Calculated results with some random noise added

## diamond-cubic Ge [Fd-3m, #227], interstitial Zr (Zr_{i}) diffusion, q=+2, unpaired electrons: 2
approximate HSE06 results
migration barrier (in all three dimensions): 1.31 eV

## monoclinic HfO2 [P21/c], Mg on Hf's site next to a vacancy of O
approximate HSE06 results
binding energy (positive if they attract) (Mg_Hf(-2) + v_O(0) → Mg_Hf–v_O(-2)): 0.18 eV

## Si-I, Se_{Si}–As_{Si} complex
approximate HSE06 results
binding energy (positive if they attract) (Fermi level at mid-gap): 0.88 eV

## zinc blende InP, Zn_{In}–P_{In} complex
approximate HSE06 results
binding energy (positive if they attract) (P_In(+1) + Zn_In(-1) → P_In–Zn_In(0)): 0.47 eV

## alpha-GaN, C_{Ga}–C_{Ga} complex
approximate HSE06 results
binding energy (positive if they attract) (C_Ga(+1) + C_Ga(+1) + 2 e⁻ → C_Ga–C_Ga(0)): 2.01 eV

## monoclinic Ga2O3, Mg_{Ga}–Al_{Ga} complex
approximate HSE06 results
binding energy (positive if they attract) (Al_Ga(0) + Mg_Ga(+1) → Al_Ga–Mg_Ga(+1)): 0.32 eV

## alpha-Al2O3, N_{O}–Ca_{Al} complex
approximate HSE06 results
remark: Ca_Al–N_O(+4) can rearrange into a lower defect; Ca_Al–N_O(+4) may not be converged; the host may rearrange around Ca_Al–N_O(+2); the host may rearrange around Ca_Al–N_O(+4)
transition level above valence band (+4/+2): 0.48 eV

## beta-Si3N4 [P63/m], C on N's site next to a vacancy of N
approximate HSE06 results
binding energy (positive if they attract) (C_N(-1) + v_N(-1) → C_N–v_N(-2)): -0.19 eV